Calculated results with some random noise added

compound, case, method, binding energy associated with C_Ge(0) + In_Ge(-1) → C_Ge–In_Ge(-1) [eV]
germanium, C replacing a Ge atom paired with In on the Ge site, approximate HSE06, 0.54